Surrogate-model predictions

Rh(100) [Fm-3m]/Rb$_{2}$CaH$_{4}$(001) [I4/mmm] stack / surrogate r2SCAN+rVV10 (remark: this method failed a lab check: work of separation) / work of separation 1.15 J/m²
MoB$_{2}$(10-11) [R-3m]/Tl(0001) [P6$_{3}$/mmc] stack / surrogate r2SCAN+rVV10 / work of separation 1.97 J/m²
BaAg$_{5}$(0001) [P6/mmm]/TaGe$_{2}$(0001) [P6$_{2}$22] stack / surrogate r2SCAN+rVV10 / work of separation 2.01 J/m²
Ba(110) on SrVO3(110) (cubic perovskite structure) / surrogate r2SCAN+rVV10 (remark: this method has passed no lab check, and failed one on pairs that react) / work of separation 1.47 J/m²
P213 OsSi(100) on Fm-3m GeTe(100) / surrogate r2SCAN+rVV10 / work of separation 2.23 J/m²
Cd(10-10) [P6$_{3}$/mmc]/Na$_{2}$PtO$_{2}$(001) [Immm] stack / surrogate r2SCAN+rVV10 (remark: this method failed a lab check: work of separation) / work of separation 0.66 J/m²
P-31m BaSb2O6(10-12) on C2/c CaAl4O7(110) / surrogate r2SCAN+rVV10 / work of separation 1.99 J/m²
Pm-3m VTc(110) on Cmcm CrB(010) / surrogate r2SCAN+rVV10 / work of separation 5.73 J/m²
Fddd TiSi2(001) on Pm-3m Ni3Si(111) / surrogate r2SCAN+rVV10 / work of separation 4.66 J/m²
V$_{5}$Si$_{3}$(101) [I4/mcm]/GaN(10-10) [P6$_{3}$mc] stack / surrogate r2SCAN+rVV10 (remark: this method failed a lab check: work of separation) / work of separation 2.91 J/m²
Nb$_{3}$B$_{2}$(110) [P4/mbm]/TmIn$_{3}$(110) [Pm-3m] stack / surrogate r2SCAN+rVV10 / work of separation 3.26 J/m²
LiPd(10-11) [P-6m2]/TiRe(110) [Pm-3m] stack / surrogate r2SCAN+rVV10 / work of separation 3.32 J/m²
Fddd TiSi2(111) on Fm-3m GdSb(100) / surrogate r2SCAN+rVV10 / work of separation 1.48 J/m²
ZrRh$_{3}$(100) [Pm-3m]/KAlF$_{4}$(001) [P4/mbm] stack / surrogate r2SCAN+rVV10 (remark: this method failed a lab check: work of separation) / work of separation 0.25 J/m²
HoRh(111) [Pm-3m]/GaGeTe(0001) [R-3m] stack / surrogate r2SCAN+rVV10 (remark: this method failed a lab check: work of separation) / work of separation 1.44 J/m²
MnPt(001) [P4/mmm]/LaPt$_{2}$(111) [Fd-3m] stack / surrogate r2SCAN+rVV10 / work of separation 3.01 J/m²
NbB(010) [Cmcm]/Ni$_{2}$Ge(100) [Pnma] stack / surrogate r2SCAN+rVV10 / work of separation 4.13 J/m²
Ni$_{2}$Ge(100) [Pnma]/NbTe$_{2}$(10-1) [C2/m] stack / surrogate r2SCAN+rVV10 / work of separation 1.14 J/m²
Ti$_{3}$SiC$_{2}$(0001) [P6$_{3}$/mmc]/Ta$_{2}$GaC(0001) [P6$_{3}$/mmc] stack / surrogate r2SCAN+rVV10 / work of separation 5.97 J/m²
AgCu$_{2}$PS$_{4}$(010) [Pmn2$_{1}$]/As$_{2}$Te$_{3}$(001) [C2/m] stack / surrogate r2SCAN+rVV10 / work of separation 0.33 J/m²
I41md NbAs(001) on R-3m RbSmSe2(10-11) / surrogate r2SCAN+rVV10 (remark: this method failed a lab check: work of separation) / work of separation 1.27 J/m²
Pnnm FeP2(101) on Pnma LaBO3(100) / surrogate r2SCAN+rVV10 / work of separation 0.97 J/m²
Mo$_{3}$Te$_{4}$(10-11) [R-3]/RuO$_{2}$(110) [P4$_{2}$/mnm] stack / surrogate r2SCAN+rVV10 / work of separation 0.86 J/m²
Pt$_{2}$Si(100) [I4/mmm]/YSi$_{2}$(001) [I4$_{1}$/amd] stack / surrogate r2SCAN+rVV10 / work of separation 2.91 J/m²
SrPd$_{5}$(10-10) [P6/mmm]/SrTa$_{2}$O$_{6}$(100) [Pnma] stack / surrogate r2SCAN+rVV10 (remark: this method failed a lab check: work of separation) / work of separation 1.24 J/m²
Zr$_{5}$Ge$_{3}$(0001) [P6$_{3}$/mcm]/CoPt(001) [P4/mmm] stack / surrogate r2SCAN+rVV10 / work of separation 4 J/m²
Pnma FeB(001) on Pnma SrNbO3(010) / surrogate r2SCAN+rVV10 / work of separation 2.87 J/m²
BaCu$_{2}$Se$_{2}$(101) [Pnma]/Ba$_{2}$NF(0001) [R-3m] stack / surrogate r2SCAN+rVV10 / work of separation 1.13 J/m²
ZnTe(111)A [F-43m]/CuPN$_{2}$(100) [I-42d] stack / surrogate r2SCAN+rVV10 / work of separation 1.39 J/m²
TaNi$_{2}$(110) [I4/mmm]/MoC(10-11) [P-6m2] stack / surrogate r2SCAN+rVV10 / work of separation 4.66 J/m²
RuAl(110) in contact with MgB-terminated MgB$_{2}$(10−14) / surrogate r2SCAN+rVV10 (remark: this method has passed no lab check, and failed one on pairs that react) / work of separation 3.13 J/m²
TaRu(110) [P4/mmm]/BaAu$_{2}$P$_{4}$(001) [Fddd] stack / surrogate r2SCAN+rVV10 (remark: this method failed a lab check: work of separation) / work of separation 3.39 J/m²